A fitted model's guesses for known or invented materials (not calculations).

Calculations on the TaFeS4 bilayer with ML-r²SCAN+rVV10 (remark: this method failed a lab check) yield a work of adhesion (Wad) of 0.339 J m⁻².
Calculations on bilayer CrAgP2S6 with ML-r²SCAN+rVV10 (remark: this method failed a lab check) yield a work of adhesion (Wad) of 0.252 J m⁻².
With ML-r²SCAN+rVV10, we obtain for the FeCl2 bilayer (remark: this method failed a lab check) a work of adhesion (Wad) of 0.207 J m⁻².
Calculations on bilayer TaSbS4 with ML-r²SCAN+rVV10 (remark: this method failed a lab check) yield a work of adhesion (Wad) of 0.289 J m⁻².
With ML-r²SCAN+rVV10, we obtain for the Nb2SiTe4 bilayer (remark: this method failed a lab check) a work of adhesion (Wad) of 0.327 J m⁻².
With ML-r²SCAN+rVV10, we obtain for the FeOI bilayer (remark: this method failed a lab check) a work of adhesion (Wad) of 0.258 J m⁻².
With ML-r²SCAN+rVV10, we obtain for the Cu3Se2O6Br2 bilayer (remark: this method failed a lab check) a work of adhesion (Wad) of 0.257 J m⁻².
With ML-r²SCAN+rVV10, we obtain for 2L-As2S3 (SG 2) (remark: this method failed a lab check) a work of adhesion (Wad) of 0.261 J m⁻².
With ML-r²SCAN+rVV10, we obtain for the Sc3Se4 bilayer (remark: this method failed a lab check) a work of adhesion (Wad) of 0.313 J m⁻².
Calculations on the Ni3Sn2S2 bilayer with ML-r²SCAN+rVV10 (remark: this method failed a lab check) yield a work of adhesion (Wad) of 0.475 J m⁻².
Calculations on the TaTe2 bilayer with ML-r²SCAN+rVV10 (remark: this method failed a lab check) yield a work of adhesion (Wad) of 0.413 J m⁻².
With ML-r²SCAN+rVV10, we obtain for the LuSe3 bilayer (remark: this method failed a lab check) a work of adhesion (Wad) of 0.385 J m⁻².
With ML-r²SCAN+rVV10, we obtain for the AlS bilayer (remark: this method failed a lab check) a work of adhesion (Wad) of 0.225 J m⁻².
With ML-r²SCAN+rVV10, we obtain for bilayer GaOBr (remark: this method failed a lab check) a work of adhesion (Wad) of 0.215 J m⁻².
Calculations on bilayer TiTeS with ML-r²SCAN+rVV10 (remark: this method failed a lab check) yield a work of adhesion (Wad) of 0.319 J m⁻².
With ML-r²SCAN+rVV10, we obtain for 2L-MgCl2 (SG 164) (remark: this method failed a lab check) a work of adhesion (Wad) of 0.168 J m⁻².